# Values estimated by a neural network for known or invented materials

ML-r2SCAN run on Sc2PdAu (space group Amm2) finished: unscreened free-electron (Drude) plasma energy = 4.05 eV